The numbers that follow are not calculations or measurements: all are machine-learned estimates of what the specified method would give. Some random noise has been added.

The short answer is that the estimated r²SCAN+rVV10 interfacial work of separation for Os(0001)/C54-structured TiSi<sub>2</sub>(010) with 1/3 ML of Mn between film and substrate (remark: this method has passed no lab check, and failed one on pairs that react) is about 5.26 J m-2.
For the separation energy per unit area (after relaxation, impurity kept on the side that minimizes the energy) of a film of Ni(111) on ZnAl<sub>2</sub>O<sub>4</sub>(001) with C at a coverage of 0.33 ML at the interface (remark: this method failed a lab check: a work of adhesion's change between two substrates), estimated r²SCAN+rVV10 yields 1.2 J m-2.
Estimated r²SCAN+rVV10 relaxed separation work (lower of the values for leaving the impurity on the film or on the substrate) for an interface holding 3.0 C atoms per square nanometre between Sn(100) and Mo<sub>2</sub>N(100) (remark: this method has passed no lab check, and failed one on pairs that react): about 1.3 J m-2.
In estimated r²SCAN+rVV10, the film-substrate work of separation (including relaxation, with the impurity remaining on the surface where it is more stable) associated with Mo(110) in contact with Sc<sub>2</sub>O<sub>3</sub>(110) across an interface containing a sheet density of 4.4e14 C atoms per cm² (remark: this method failed a lab check: a work of adhesion's change between two substrates) is about 1.54 J m-2.
Within estimated r²SCAN+rVV10, the work of separation (relaxed, with the impurity staying on whichever surface gives the lower energy) for the Sn(100)/ZnO(10-10) junction incorporating 6.0 atoms of Al per square nanometre (remark: this method failed a lab check: a work of adhesion's change between two substrates) comes to 1.4 J m-2.
In the case of the Pd(111)/SrSnO<sub>3</sub>(001) stack with H at 3/4 monolayer coverage between the layers (remark: this method failed a lab check: a work of adhesion's change between two substrates), the film-substrate work of separation (including relaxation, with the impurity remaining on the surface where it is more stable) from estimated r²SCAN+rVV10 is 1.1 J m-2.
For rutile-structured SiO<sub>2</sub>(100) covered first with 1.1e15 atoms/cm² of C and then with Zn(0001) (remark: not checked against measurements), the relaxed interfacial work of separation at the estimated r²SCAN level of theory is about 0.1 J m-2.
For Bi(0001) on NbO(110) with 1.0e15 atoms/cm² of Cl between them (remark: not checked against measurements), the estimated r²SCAN relaxed separation energy per unit area is 0.13 J m-2.
We report the estimated r²SCAN relaxed adhesion energy (work per area to split the interface, minimized over which surface keeps the impurity) for NiAl(110)/ZrC(001) with 0.67 ML of B between film and substrate (remark: not checked against measurements) as 2.7 J m-2.
For the relaxed work of adhesion of ZrSiO<sub>4</sub>(101) coated with Bi(0001), with a sheet density of 8.8e14 S atoms per cm² at the boundary (remark: not checked against measurements), estimated r²SCAN yields 0.64 J m-2.
When an interface holding 12.4 atoms of S per square nanometre between Pb(111) and Al-ended Ti<sub>2</sub>AlC(0001) (remark: not checked against measurements) is treated with estimated r²SCAN, the relaxed work of separation is about 0.4 J m-2.
